ML-r2SCAN meta-GGA predicts that SrIn2O4 in Pnma, no. 62 has an E_CB2 − E_CB1 of 1.65 eV.
ML-r²SCAN+rVV10 gives (NH4)2PtBr6 in Fm-3m, no. 225 an E_CB2 − E_CB1 of 0.81 eV.
ML-r2SCAN meta-GGA predicts that GeSO4 in Ima2, no. 46 has an E_CB2 − E_CB1 of 0.45 eV.
ML-r2SCAN meta-GGA gives CuSc5S8 in P-42m, no. 111 an E_CB2 − E_CB1 of 0.14 eV.
ML-r²SCAN+rVV10 predicts that RbHgIF2 in P2_1/m, no. 11 has an E_CB2 − E_CB1 of 1.14 eV.
ML-r2SCAN meta-GGA gives NaPO2F2 in Pnma, no. 62 an E_CB2 − E_CB1 of 1.23 eV.
ML-r²SCAN+rVV10 predicts that GaRhS3 in P21/m has an E_CB2 − E_CB1 of 0.16 eV.
ML-r²SCAN+rVV10 predicts that Rb6Th2NiP2S13 in C2 has an E_CB2 − E_CB1 of 0.26 eV.
ML-r2SCAN meta-GGA predicts that KLi2Bi3Se6O24 in P-3m1, no. 164 has an E_CB2 − E_CB1 of 0.22 eV.
ML-r2SCAN meta-GGA predicts that BaAu2F8 in I-4, no. 82 has an E_CB2 − E_CB1 of 0.03 eV.
ML-r2SCAN meta-GGA predicts that Pb5Zr3Ti2O15 in Cmm2 has an E_CB2 − E_CB1 of 0.09 eV.
ML-r²SCAN+rVV10 gives InSbO3 in P2_1, no. 4 an E_CB2 − E_CB1 of 0.66 eV.
ML-r²SCAN+rVV10 gives C4H4CdN10 in Pbcn an E_CB2 − E_CB1 of 0.01 eV.
ML-r²SCAN+rVV10 gives C2H4Li2N2O6S in P2_1/c, no. 14 an E_CB2 − E_CB1 of 0.00 eV.
ML-r2SCAN meta-GGA predicts that CeY2MnTl2S6 in Cc has an E_CB2 − E_CB1 of 0.08 eV.
ML-r2SCAN meta-GGA gives LaNd6Cu6Bi8As2 in I-43d, no. 220 an E_CB2 − E_CB1 of 0.06 eV.
ML-r2SCAN meta-GGA gives Ca3Si4P6 in P2_1/m, no. 11 an E_CB2 − E_CB1 of 0.32 eV.
ML-r2SCAN meta-GGA predicts that CuInF5 in C2/c, no. 15 has an E_CB2 − E_CB1 of 0.95 eV.
ML-r2SCAN meta-GGA predicts that ordered Na0.2K0.8Br in C2/m, no. 12 has an E_CB2 − E_CB1 of 1.59 eV.
ML-r²SCAN+rVV10 gives K2Mg3Te4 in P2/c an E_CB2 − E_CB1 of 0.28 eV.
ML-r2SCAN meta-GGA gives AuN5S8 in F-43m, no. 216 an E_CB2 − E_CB1 of 0.07 eV.
ML-r²SCAN+rVV10 gives B3H5ClO3 in P2_1/c, no. 14 an E_CB2 − E_CB1 of 0.03 eV.
ML-r²SCAN+rVV10 gives Sr2AlSbSe5 in Cmc21 an E_CB2 − E_CB1 of 0.12 eV.
ML-r2SCAN meta-GGA predicts that Ca5Ta2Sn2N10 in C2/m, no. 12 has an E_CB2 − E_CB1 of 0.42 eV.
ML-r²SCAN+rVV10 predicts that La2Te3 in Fddd, no. 70 has an E_CB2 − E_CB1 of 0.03 eV.
ML-r²SCAN+rVV10 predicts that C7H7ZnINO2 in P2_1/c, no. 14 has an E_CB2 − E_CB1 of 0.00 eV.
ML-r2SCAN meta-GGA predicts that Ba(O2)4 in I41/a has an E_CB2 − E_CB1 of 0.11 eV.
ML-r2SCAN meta-GGA gives BaPb9W10O40 in I-4 an E_CB2 − E_CB1 of 0.07 eV.
ML-r2SCAN meta-GGA gives Na5SiAs3 in P21/c an E_CB2 − E_CB1 of 0.03 eV.
ML-r²SCAN+rVV10 predicts that C6H5O4N3 in P-1, no. 2 has an E_CB2 − E_CB1 of 0.11 eV.
ML-r²SCAN+rVV10 predicts that UO(Nb2O7) in C2/m, no. 12 has an E_CB2 − E_CB1 of 0.06 eV.
ML-r²SCAN+rVV10 gives AgSc4AlTe8 in P-42m, no. 111 an E_CB2 − E_CB1 of 0.14 eV.